Estimates for ideal, clean interfaces

Task: estimate the ML-r²SCAN+rVV10 result for Pm-3m NdB6(111) on Pm-3m SmRh(111).
Answer: work of separation 2.7 J/m²